Learned estimates of DFT results for materials that may not exist (not simulated directly)

With ML-r2SCAN+rVV10, we obtain for amorphous Nb46Zr29Fe19Hf6 oxide (remark: a learned potential made the glass) an elastic modulus of 96 GPa.

With ML-r2SCAN with HSE06 band edges, we obtain for N at the O position (NO) in Co5Gd5S6O9 in Pbcn, orthorhombic (remark: further charges may be stable) a (0/-) charge transition level above the VBM of 0.50 eV.

Calculations on strontium scandate(110) surface in Cmcm, orthorhombic with ML-r²SCAN yield an IP of 5.09 eV.

Calculations on CuLaSrO3 in P-1, triclinic with ML-r²SCAN yield a formation energy from the elements of -2.63 eV/atom.

Calculations on TlYSrO4 in P21, monoclinic with ML-r²SCAN yield a total (electronic + ionic) dielectric constant of 17.8.

With ML-HSE06, on the structure from r2SCAN+U, we obtain for Fe8MgBa3O16 in P1, triclinic an electronic part of the relative permittivity (εel) of 3.88.

With ML-HSE06, we obtain for InZn2CdO4 in I-42m, tetragonal an estimated band gap of 0.00 eV.

Calculations on Zn at the Sn position (ZnSn) in stannous monofluorophosphate in P21/c, monoclinic with ML-r2SCAN+rVV10 with HSE06 band edges (remark: further charges may be stable) yield a (0/-) charge transition level above the VBM of 3.58 eV.

With ML-HSE06 + SOC, we obtain for In0.125Al0.125Ga0.75As0.4375Sb0.5625/GaAs0.5Sb0.5 on InAs0.0625P0.9375(001) (remark: this method failed a lab check) a barrier height for electrons going from the first layer to the second layer of -0.08 eV.

Calculations on NaGa7Hf2N10 in P3m1 with ML-HSE06 yield an estimated band gap of 1.85 eV.

Calculations on LuInMgO4(112) surface in Cmcm, orthorhombic with ML-r²SCAN yield an IP of 5.86 eV.

With an ML model of a learned potential, we obtain for silicon aluminum tantalum oxynitride glass (Si0.46Al0.44Ta0.1O0.993N0.558) a ρ of 3.50 g/cm³.

With ML-r2SCAN+rVV10, we obtain for the (10-14) surface of Sc8Ge3PSe4 in R-3m a WF of 3.89 eV.

With ML-r²SCAN, we obtain for InVSc2N in P4/mmm, tetragonal a formation energy from the elements of -1.05 eV/atom.

Calculations on C14H9BrN2O2 in P21, monoclinic with ML-HSE06 yield an estimated band gap of 3.35 eV.

With ML-RPBE, we obtain for magnesium selenide(0001) surface in R-3m, rhombohedral a H adsorption energy (RPBE) of 2.16 eV.

Calculations on Al5Ga4Sb9 in C2, monoclinic with ML-r2SCAN+rVV10 yield an average electron effective mass of 0.225 m0.

Calculations on Pa-3 ZnSe2(110) on F-43m NdPdBi(110) with ML-r2SCAN+rVV10 (remark: this method failed a lab check) yield a work of separation W_sep of 1.72 J/m2.

With ML-RPBE, we obtain for Li2GeTe3(100) surface in Imm2, orthorhombic a N adsorption energy (RPBE) of 1.69 eV.

With ML-r²SCAN, we obtain for a neutral missing O atom (VO) in TiSnLi4O6 in C2/c, monoclinic (O-rich growth conditions) an energy of formation of 4.61 eV.

With ML-r2SCAN+U, we obtain for WCoSnO6 in C2, monoclinic an effective mass of holes of 8.5 m0.

With ML-r2SCAN+rVV10 with HSE06 band edges, we obtain for Pt(001) on Al2SiO5(101) an electron injection barrier of 3.63 eV.

With ML-r²SCAN, we obtain for Nb4XeF22 in P1, triclinic a total (electronic + ionic) dielectric constant of 6.04.

With ML-optB86b-vdW, we obtain for Tl4Ge6Se3O2 in Cmcm an estimated band gap of 0.22 eV.

With an ML model of a dielectric-dependent hybrid + SOC, we obtain for a β-Al1.5In0.5O3/β-Al0.5Ga1.5O3 heterostructure on β-AlIn0.25Ga0.75O3(−201) (remark: this method failed a lab check) a barrier height for electrons going from the first layer to the second layer of -0.65 eV.

With ML-r2SCAN+rVV10, we obtain for the VRh3(111)/cubic GeTe(110) interface (remark: this method failed a lab check) a work of separation W_sep of 2.62 J/m2.

Calculations on TeP2(20-1) surface in C2/m, monoclinic with ML-r²SCAN yield a WF of 4.83 eV.

Calculations on a neutral O vacancy in AlWO4 in I41md (O-rich) with ML-r²SCAN yield an energy of formation of 5.89 eV.

With ML-r²SCAN, we obtain for NaZnH3 in C2/c an ε∞ (r2SCAN) of 3.22.

Calculations on the rhodium–silicon anti-site defect pair in RhBa2Si3 in P-62m, hexagonal (charge: 0) with ML-r²SCAN yield a close anti-site pair energy of 1.35 eV.

Calculations on 4H-SiC with an a-Mg0.8Sc0.2O0.94N0.1 overlayer with ML-r2SCAN with hybrid band edges (remark: a learned potential made the glass; this method failed a lab check) yield a barrier height for electrons going from the semiconductor to the insulator of -0.20 eV.

Calculations on NpHSe2 in R3m with ML-r2SCAN+rVV10 yield an average electron effective mass of 6.3 m0.